A fitted model's guesses for real and hypothetical materials

LaAlxIn1−xO3 (x = 0.5)/NaNbO3 grown on AgTa0.75Nb0.25O3(001)
functional: an ML model of a dielectric-dependent hybrid+SOC
remark: this method failed a lab check
conduction band lineup (second layer measured from the first layer): -3.0 eV

Bi3 Ga4 O24 Sc2 Ta3 (Cmmm, orthorhombic), absolute temperature 300 K
functional: ML-r²SCAN
lattice thermal conductivity κ_l in the absence of isotopic disorder: 7 W/m-K